Machine-learning estimates, not calculations

α-Al2O3, Ti_Al-Cu_i complex by ML-HSE06 => binding energy (positive if they attract) (Ti_Al(0) + Cu_i(+1) → Ti_Al–Cu_i(+1)) 0.41 eV
polar orthorhombic HfO2, substitutional Cd on the Hf sublattice next to substitutional Mn on the Hf sublattice by surrogate HSE06 => binding energy (positive if they attract) (Cd_Hf(-2) + Mn_Hf(-3) → Cd_Hf–Mn_Hf(-5)) -0.74 eV